Surrogate-model predictions

1. HfZrO4 [Pc, #7], defect pair of iron at an interstitial site and interstitial zirconium, ordered alloy structure: ML-predicted HSE (remark: shallow levels aren't counted) transition level above valence band (+2/0) 4.32 eV
2. wurtzite AlN [P63mc, #186], defect pair of an arsenic-on-nitrogen substitution and an indium-on-aluminum substitution: ML-HSE binding energy (positive if they attract) (As_N(+3) + In_Al(0) → As_N–In_Al(+3)) 0.39 eV
3. β-Ga2O3 [C2/m, #12], defect pair of a germanium-on-gallium substitution and an iodine-on-oxygen substitution: surrogate HSE binding energy (positive if they attract) (Ge_Ga(+1) + I_O(+1) + 2 e⁻ → Ge_Ga–I_O(0)) -0.45 eV
4. SnO [P4/nmm, #129], migration of the tungsten interstitial, tetragonal, q=+2: ML-predicted r²SCAN migration barrier 1.25 eV